Estimated by a model fitted to DFT

Task: estimate the estimated HSE06 hybrid DFT result for As on Si's site next to interstitial Fe in diamond cubic Si (Fd-3m).
Answer: binding energy of the complex (> 0 is attractive) for As_Si[+] + Fe_i[0] -> (As_Si-Fe_i)[+] -0.01 eV

Task: estimate the surrogate HSE06 hybrid DFT result for the As-La pair (As_Hf–La_Hf) in ordered Hf0.5Zr0.5O2 (Pc) (chemically ordered alloy).
Answer: binding energy of the complex (> 0 is attractive) for neutral defects 3.54 eV

Q: What does surrogate HSE06 hybrid DFT give for the Na-O pair (Na_Ge–O_i) in germanium?
A: The binding energy of the complex (> 0 is attractive) for Na_Ge[+] + O_i[0] -> (Na_Ge-O_i)[+] is 1.21 eV.

Task: estimate the ML-predicted HSE06 hybrid DFT result for the Li-Sr pair (Li_Al–Sr_Al) in α-aluminium oxide (R-3c) (remark: shallow levels aren't counted).
Answer: E_CBM - E(-/2-) 5.92 eV

Task: estimate the ML-estimated HSE06 hybrid DFT result for the O-Sr pair (O_N–Sr_Si) in beta-silicon nitride (P63/m) (remark: shallow levels aren't counted).
Answer: E_CBM - E(0/-) 4.38 eV

Task: estimate the surrogate HSE06 hybrid DFT result for the Ta-Ti pair (Ta_Hf–Ti_Hf) in polar orthorhombic hafnium dioxide (Pca21) (remark: shallow levels aren't counted).
Answer: E(5-/6-) - E_VBM 5.84 eV

Q: What does ML-estimated HSE06 hybrid DFT give for the vacancy-Mn pair (V_O–Mn_i) in magnesia?
A: The binding energy of the complex (> 0 is attractive) for V_O[0] + Mn_i[+] -> (V_O-Mn_i)[+] is 1.42 eV.

Task: estimate the estimated HSE06 hybrid DFT result for Sn migration by the interstitial mechanism in SiC (F-43m) (3C, charge 0).
Answer: migration barrier 2.3 eV

Q: What does ML-HSE06 hybrid DFT give for the Hf-vacancy pair (Hf_Sc–V_O) in bixbyite scandium(III) oxide?
A: The binding energy of the complex (> 0 is attractive) for Hf_Sc[-] + V_O[0] -> (Hf_Sc-V_O)[-] is 0.53 eV.

Q: What does ML-HSE06 hybrid DFT give for Ga on Al's site next to P on N's site in wurtzite AlN (P63mc) (remark: shallow levels aren't counted)?
A: The E(+/0) - E_VBM is 0.92 eV.

Task: estimate the ML-predicted HSE06 hybrid DFT result for the Te-vacancy pair (Te_S–V_Zn) in zinc blende ZnS.
Answer: binding energy of the complex (> 0 is attractive) for Te_S[0] + V_Zn[0] -> (Te_S-V_Zn)[0] 1.7 eV

Task: estimate the surrogate HSE06 hybrid DFT result for La migration by the interstitial mechanism in GeO2 (P42/mnm) (rutile, charge +3).
Answer: migration barrier 2.12 eV

Task: estimate the estimated HSE06 hybrid DFT result for the In-H pair (In_B–H_i) in h-boron nitride (remark: shallow levels aren't counted).
Answer: E(+/-) - E_VBM 3.14 eV

Q: What does ML-HSE06 hybrid DFT give for interstitial H (H_i) diffusion in bulk 2H-tungsten diselenide (singly negative)?
A: The migration barrier is 1.04 eV.

Task: estimate the estimated HSE06 hybrid DFT result for the Nb-Sc pair (Nb_Ga–Sc_Ga) in gallium(III) nitride (remark: shallow levels aren't counted).
Answer: E_CBM - E(+/0) 0.49 eV

Task: estimate the ML-estimated HSE06 hybrid DFT result for N on O's site next to interstitial C in β-Ga2O3 (C2/m) (remark: shallow levels aren't counted).
Answer: E(+/0) - E_VBM 3.46 eV

Q: What does ML-predicted HSE06 hybrid DFT give for B on Ge's site next to Cr on Si's site in zinc-blende SiGe (F-43m) (an ordered alloy) (remark: shallow levels aren't counted)?
A: The E(0/-) - E_VBM is 0.34 eV.

Task: estimate the ML-estimated r2SCAN meta-GGA result for P migration by the vacancy mechanism in BeO (P63mc) (wurtzite, on O's site, paired with a vacancy of O, charge 0).
Answer: migration barrier 4.09 eV

Q: What does surrogate HSE06 hybrid DFT give for interstitial N (N_i) diffusion in orthorhombic yttrium trifluoride (singly positive)?
A: The migration barrier is 1.2 eV.

Q: What does surrogate HSE06 hybrid DFT give for the Sr-vacancy pair (Sr_Ga–V_In) in CuAu-type In0.5Ga0.5As (chemically ordered alloy)?
A: The binding energy of the complex (> 0 is attractive) for Sr_Ga[0] + V_In[0] -> (Sr_Ga-V_In)[0] is 1.28 eV.

Q: What does ML-estimated HSE06 hybrid DFT give for As on La's site next to Te on O's site in hexagonal La2O3 (P-3m1)?
A: The binding energy of the complex (> 0 is attractive) for As_La[0] + Te_O[0] -> (As_La-Te_O)[0] is 1.6 eV.

Q: What does estimated HSE06 hybrid DFT give for the Sn-Fe pair (Sn_C–Fe_i) in carbon (Fd-3m) (remark: shallow levels aren't counted)?
A: The E(+/0) - E_VBM is 3.58 eV.

Task: estimate the ML-HSE06 hybrid DFT result for the N-W pair (N_As–W_Al) in aluminum arsenide.
Answer: binding energy of the complex (> 0 is attractive) for Fermi energy at the valence band edge -0.09 eV

Task: estimate the ML-estimated HSE06 hybrid DFT result for the F-O pair (F_O–O_N) in sinoite (disilicon dinitride oxide) (remark: shallow levels aren't counted).
Answer: E(2+/0) - E_VBM 2.69 eV

Q: What does ML-estimated HSE06 hybrid DFT give for the Ti-W pair (Ti_Zn–W_Ga) in IGZO (P2/m) (chemically ordered alloy) (remark: shallow levels aren't counted)?
A: The E(3+/2+) - E_VBM is 2.86 eV.

Task: estimate the ML-HSE06 hybrid DFT result for the P-Ni pair (P_In–Ni_i) in indium(III) phosphide.
Answer: binding energy of the complex (> 0 is attractive) for Fermi energy at the conduction band edge 0.75 eV

Task: estimate the ML-HSE06 hybrid DFT result for the Nb-Sn pair (Nb_Zr–Sn_Zr) in monoclinic zirconium oxide.
Answer: binding energy of the complex (> 0 is attractive) for Fermi energy at the conduction band edge -0.23 eV

Task: estimate the estimated HSE06 hybrid DFT result for O on Sn's site next to interstitial Fe in alpha-SnO (P4/nmm).
Answer: binding energy of the complex (> 0 is attractive) for neutral defects 1.01 eV

Q: What does ML-estimated HSE06 hybrid DFT give for interstitial Ga (Ga_i) diffusion in zinc telluride (singly positive)?
A: The migration barrier is 0.83 eV.

Task: estimate the estimated r2SCAN meta-GGA result for Sb migration by the vacancy mechanism in CaF2 (Fm-3m) (fluorite-type, on Ca's site, paired with a vacancy of Ca, charge -1).
Answer: migration barrier 2.17 eV

Task: estimate the ML-estimated r2SCAN meta-GGA result for vacancy-mediated Ru diffusion on the Ni sublattice in nickel.
Answer: migration barrier 1.42 eV

Q: What does ML-estimated HSE06 hybrid DFT give for the Mo-O pair (Mo_Y–O_i) in cubic yttrium(III) oxide (Ia-3)?
A: The binding energy of the complex (> 0 is attractive) for neutral defects is 3.99 eV.